Task: estimate the ML-hybrid DFT (HSE06) result for rhombohedral ordered Ba2NBr0.2Cl0.8 in R-3m.
Answer: predicted Eg 1.87 eV

Task: estimate the ML-hybrid DFT (HSE06) result for trigonal Zr2O2Te in P-3m1.
Answer: predicted Eg 0.00 eV

Task: estimate the ML-r2SCAN with HSE06 band edges result for the AlGaN2(000-1)/Sr interface (remark: this method failed a lab check).
Answer: n-SBH 2.66 eV

Task: estimate the ML-hybrid DFT (HSE06) result for cubic Fr2NaYF6 in Fm-3m.
Answer: electronic part of the relative permittivity (εel) 2.28

Task: estimate the ML-DFT (r2SCAN) result for monoclinic Ba8Sb4H17(0 0 1) surface in Cm.
Answer: surface energy γ 0.36 J/m^2

Task: estimate the ML-hybrid DFT (HSE06) result for orthorhombic AgAsO2 in Pbca.
Answer: predicted Eg 3.37 eV

Q: What does an ML model of a dielectric-dependent hybrid with spin–orbit coupling give for the junction between β-(Al0.625Ga0.375)2O3 and β-Al0.5In0.25Ga1.25O3 (substrate: β-Al0.5Ga1.5O3(001)) (remark: this method failed a lab check)?
A: The conduction band offset (second layer relative to the first layer) is -0.98 eV.

Task: estimate the ML-DFT (r2SCAN) result for Sc4RhAgAu2 in R-3m.
Answer: plasma energy ħω_p 4.91 eV

Task: estimate the ML-DFT (r2SCAN) result for orthorhombic Ta3V8AgRh2C6 in Fddd.
Answer: bulk modulus K 238 GPa

Task: estimate the ML model of an optimally tuned hybrid with spin-orbit coupling result for orthorhombic CsTlHg2S4 in I222.
Answer: predicted Eg 3.01 eV

Q: What does ML-DFT (r2SCAN) give for the (011) surface of Y2Hf14TaAg7N8 in Cmcm?
A: The E_ads(H) from r2SCAN is -1.14 eV.

Q: What does ML-DFT (r2SCAN) give for Hf2Mn3Ge in P63/mmc?
A: The predicted Eg is 0.00 eV.

Task: estimate the ML-DFT (r2SCAN) result for rhombohedral K8Pd6Se13 in R-3m.
Answer: electronic part of the relative permittivity (εel) 7.41

Task: estimate the ML-r2SCAN+rVV10 with HSE06 band edges result for rhombohedral perovskite-structured LaAlO3(10−14) covered by Pb(111).
Answer: n-SBH 1.41 eV

Task: estimate the ML-hybrid DFT (HSE06) result for CsAlAs2SeS4 in P1.
Answer: predicted Eg 2.70 eV

Q: What does an ML model of the study of a defect (r2SCAN, against HSE06's band edges, with one trapped carrier's self-interaction removed) give for a Cu dopant on a Zn site (CuZn) in tetragonal ZnInS2Cl in P-4 (remark: further charges may be stable)?
A: The defect formation energy E_f (EF at midgap, most favorable chemical potentials) is 0.47 eV.

Task: estimate the ML-DFT (r2SCAN) result for Mg and Cr on each other's sites in tetragonal Mg2CrIr5B2 in P4/mbm (charge: 0).
Answer: close anti-site pair energy 0.39 eV

Q: What does ML-DFT (r2SCAN) give for monoclinic Sc5O7 in C2/m?
A: The room-temperature resistivity is 57 μΩ cm.

Q: What does ML-DFT (r2SCAN) give for monoclinic CuSBr2 in P2_1?
A: The E_form is -0.28 eV per atom.

Q: What does ML-r2SCAN+rVV10 give for the Sc(0001)–monolayer antimonene interface?
A: The rigid work of separation is 3.53 J/m^2.

Q: What does ML-r2SCAN, quasi-harmonic to first order give for Ru2MnSi in P4/mmm?
A: The mean linear thermal expansion coefficient at 300 K from r2SCAN is 7.9 ppm/K.

Task: estimate the ML-r2SCAN+rVV10 result for amorphous In7Ge15As78 (remark: a learned potential made the glass).
Answer: mass density 5.07 g/cm3

Task: estimate the ML-hybrid DFT (HSE06) result for triclinic ReSb7S16F48 in P1.
Answer: predicted Eg 1.80 eV

Task: estimate the ML-r2SCAN with HSE06 band edges result for the Si(100)/PtIn2 interface, with C segregation (remark: this method failed a lab check).
Answer: n-SBH 0.69 eV